Mn0.998Nd0.002 is characterized by a room-temperature ML-estimated elastic constant c11 of 155 GPa.
The ML-estimated elastic constant C11 of Cs2TiAgCl6 takes the value 30.7 GPa.